Surrogate-model predictions

estimated r²SCAN+rVV10 predicts that Be(0001) on top of Ni2Si(100) (remark: this method has passed no lab check, and failed one on pairs that react) has a work of separation of 3.2 J/m².

estimated r²SCAN+rVV10 predicts that an orthorhombic Nb5B6(010)/cubic CdS(110) stack (remark: this method failed a lab check: work of separation) has a work of separation of 2.2 J/m².